Q: What does ML-r2SCAN + spin-orbit coupling give for Sr3Ga2N4 (#52)?
A: The band gap E_g including spin-orbit coupling (r2SCAN) is 2.1 eV.

Task: estimate the ML-DFT (r2SCAN) result for Y12InGa3C8S8 (P3m1).
Answer: energy separation ΔE to the next valence band 0.00 eV

Q: What does ML-DFT (r2SCAN) give for Co2FeS4 (Fd-3m)?
A: The phonon contribution to the Helmholtz free energy (T = 600 K) is -80 meV/atom.

Q: What does ML-hybrid DFT (HSE06) give for the (230) SrAl4Se7 surface (#31) (from the bulk band edges)?
A: The conduction band minimum below the vacuum level is 3.0 eV.

Task: estimate the ML-DFT (r2SCAN) result for YSiO3F (#190).
Answer: phonon contribution to the Helmholtz free energy (T = 200 K) 72 meV/atom

Task: estimate the ML-DFT (r2SCAN) result for PrYAl4Ag5BiAu6 (#11).
Answer: 650 nm reflectance 63 %

Q: What does ML-DFT (r2SCAN) give for AgAcMo2O8 (#82)?
A: The E_CB2 − E_CB1 is 0.2 eV.

Task: estimate the ML-DFT (r2SCAN) result for Cr4Pd3Rh (#189).
Answer: crystal density 9 g cm⁻³

Q: What does ML-DFT (r2SCAN) give for TbCoBa2 (#38)?
A: The ρλ figure of merit along the worst transport axis is 95 ×10⁻¹⁶ Ω m².

Task: estimate the ML-r2SCAN+rVV10 result for SnSbTe4 (#12).
Answer: interband imaginary permittivity ε″ at 3 eV 13

Q: What does ML-DFT (r2SCAN) give for HfScCr2Ga6 (#187)?
A: The crystal density is 7.5 g cm⁻³.

Q: What does ML-r2SCAN+rVV10 give for Y6AsTe3S2 (#12)?
A: The hyperbolic spectral bandwidth Δ(ħω) is 0.62 eV.